| Formula | Symmetry | Functional | Refractive index at 589 nm |
|---|---|---|---|
| NbCl2F2 | Immm, #71 | ML-r²SCAN+rVV10 shifted to the HSE06 gap | 2.1 |
| wurtzite-stannite Cu2CdGeSe4 | - | ML-r²SCAN shifted to the HSE06 gap | 3.2 |
| C15H13Cl3N3NdO | P-1, #2 | ML-r²SCAN+rVV10 shifted to the HSE06 gap | 1.9 |
| Fr2KEuBr6 | Fm-3m | ML-r²SCAN+rVV10 shifted to the HSE06 gap | 1.7 |
| PbBi6S10 | R-3m | ML-r²SCAN+rVV10 shifted to the HSE06 gap | 4.4 |
| Zn2Al3Sb3Te2 | C2, #5 | ML-r²SCAN+rVV10 shifted to the HSE06 gap | 3.4 |
| NaSrBO3 | P213 | ML-r²SCAN shifted to the HSE06 gap | 1.6 |
| Na2SrSnS4 | I-42m, #121 | ML-r²SCAN+rVV10 shifted to the HSE06 gap | 2.2 |
| K3GaSiO5 | Pna21, #33 | ML-r²SCAN shifted to the HSE06 gap | 1.6 |
| Rb2Cr4O13 | Pc | ML-r²SCAN+U | 2.1 |
| ZnTlAlS4 | I-4, #82 | ML-r²SCAN shifted to the HSE06 gap | 2.6 |
| Na2FeGeO4 | Pmn21, #31 | ML-r²SCAN+U shifted to the HSE06 gap | 1.8 |
| PbNiTi3O8 | C2/m, #12 | ML-r²SCAN+U shifted to the HSE06 gap | 2.4 |
| Nb3TeF3Cl4 | P1, #1 | ML-r²SCAN+rVV10 shifted to the HSE06 gap | 2.5 |
| C9H12N4O2S | P4mm | ML-r²SCAN+rVV10 shifted to the HSE06 gap | 1.8 |
| HoSeI | Pmmn, #59 | ML-r²SCAN+rVV10 shifted to the HSE06 gap | 2.4 |
| CoTaO4 | Pnma, #62 | ML-r²SCAN+U shifted to the HSE06 gap | 2.5 |
| Na5FeCl8 | Cmmm, #65 | ML-r²SCAN+U+rVV10 shifted to the HSE06 gap | 1.7 |
| YCrF6 | Fm-3m, #225 | ML-r²SCAN+U shifted to the HSE06 gap | 1.4 |
| Cs2Cu2MgI6 | P21/m, #11 | ML-r²SCAN+rVV10 shifted to the HSE06 gap | 2.1 |
| C2H8Cl2N2Zn | Ima2, #46 | ML-r²SCAN+rVV10 shifted to the HSE06 gap | 1.7 |
| ordered Ga0.25Al0.75N | Cm, #8 | ML-r²SCAN+rVV10 shifted to the HSE06 gap | 2.1 |
| Na2BeMg2O4 | C2/m | ML-r²SCAN shifted to the HSE06 gap | 1.6 |
| Bi25RuO40 | R3, #146 | ML-r²SCAN shifted to the HSE06 gap | 2.5 |
| Cs3Ni4P12O36 | Cm, #8 | ML-r²SCAN+U shifted to the HSE06 gap | 1.5 |
| Ca3Cd2S10O35 | P-1, #2 | ML-r²SCAN shifted to the HSE06 gap | 1.6 |
| K2La4Sn4O11 | R-3, #148 | ML-r²SCAN+rVV10 shifted to the HSE06 gap | 2.2 |
| Y3Se2Br5 | Pnma, #62 | ML-r²SCAN+rVV10 shifted to the HSE06 gap | 2.2 |
| RbK2CdBr5 | I4/mcm, #140 | ML-r²SCAN+rVV10 shifted to the HSE06 gap | 1.8 |
| La2H4Te | R-3m, #166 | ML-r²SCAN shifted to the HSE06 gap | 2.9 |
| Sc3CuSiSe7 | P63 | ML-r²SCAN shifted to the HSE06 gap | 3.2 |
| MoNOF7 | P-1, #2 | ML-r²SCAN+rVV10 shifted to the HSE06 gap | 1.7 |